Estimated by a model fitted to DFT

compound; theory; remark; work of separation [J/m²]
HfN (100)/tetragonal HfO2 (001) interface; ML-r2SCAN+rVV10; this method failed a lab check: work of separation; 2
Pt (111) on a LiAlO2 (100) substrate; ML-r2SCAN+rVV10; this method failed a lab check: a work of adhesion's change between two substrates; 0.7
Na (110) on a Ca-terminated CaSnO3 (010) substrate; ML-r2SCAN+rVV10; this method failed a lab check: a work of adhesion's change between two substrates; 0.7
Ca (100)/Pd (110) interface; ML-r2SCAN+rVV10; -; 3.8